Machine-learning estimates for materials that may not exist.

When Sn2Bi2Se2S3 [P-3m1] is calculated with ML-r2SCAN+rVV10 shifted to the HSE06 gap, the refractive index for 589 nm light polarised normal to the c axis is 5.44.